Throughout this document, values are a machine-learned model's estimates of what the named functional would produce, not calculations or measurements. Some random noise has been added.

What does ML-estimated r2SCAN give for the dopant segregation energy of substitutional S in the interfacial region of BaGe6 (relaxed from COD 4341768)/Si(001) (remark: an idealized interface)? -3.5 eV.
Next is one S atom in place of a host Si atom at the interface of ScGa3 on Si(110) (remark: an idealized interface), where ML-estimated r2SCAN puts the bulk-to-interface segregation energy at about -2.21 eV.
Checked the ML-estimated r2SCAN energy of segregation (dopant at the optimal interface site minus dopant in the semiconductor) for the Zn_i defect at the plane of contact between Ti3Pt5 and Si(111) (remark: an idealized interface) and got about -2.2 eV.
Estimated segregation energy (negative when the best interface site is more stable than a site inside the semiconductor) for Al on the Ge sublattice located at the Ge(111)/Ni3Ge boundary (remark: an idealized interface) (ML-estimated r2SCAN): -1.23 eV.
Estimated segregation energy per dopant atom for an interface between Yb and SiGe(110) containing an extra Cl atom between lattice sites (remark: an idealized interface) (ML-estimated r2SCAN): -5.3 eV.
Question: For a single Mn interstitial at the interface of Si3Ge(001) with an overlayer of amorphous Al2O3 (remark: an idealized interface; a learned potential made the glass), what is the dopant segregation energy in ML-estimated r2SCAN? Answer: 0.1 eV.
Based on ML-estimated r2SCAN, the segregation energy per atom (most stable interface position minus a position inside the semiconductor) for the Sn/Ge(111) heterointerface hosting Te substituting for Ge (remark: an idealized interface) is estimated at -1.8 eV.
ML-estimated r2SCAN puts the interface segregation energy (lowest-energy interface site minus semiconductor bulk site) for the Zr_i defect at the junction of ScNi2Ga and Si(111) (remark: an idealized interface) at -2.9 eV.
Using ML-estimated r2SCAN, we find that the interfacial segregation energy (energy at the preferred interface site, taking the semiconductor interior as zero) for a substitutional Be atom at the interface between amorphous Sc0.9Si0.1O1.55 and Ge(001) (remark: an idealized interface; a learned potential made the glass) is -2.1 eV.
[ML-estimated r2SCAN] The segregation energy per atom (most stable interface position minus a position inside the semiconductor) for the W_i defect sitting between the Sn film and the Si(110) surface (remark: an idealized interface) is about -0.8 eV.
Using ML-estimated r2SCAN, we find that the dopant segregation energy (positive if the dopant prefers the semiconductor interior to every interface site) for S at a site normally held by Si at the interface of SiGe3(001) with an overlayer of amorphous Dy0.6Hf0.4O1.7 (remark: an idealized interface; a learned potential made the glass) is about -2.7 eV.
